Output of a DFT surrogate.

BaMg6Ga2 (P4/mmm, No. 123) by ML-r2SCAN meta-GGA => intraband plasma frequency 4.99 eV